compound  space group  theory  mean sound velocity v$_m$ [km s⁻¹]
orthorhombic CaLa$_3$Se$_4$  Cmmm  ML-DFT (r2SCAN)  2.78
triclinic Ca$_2$BNbN$_4$  P$\bar{1}$  ML-DFT (r2SCAN)  4.01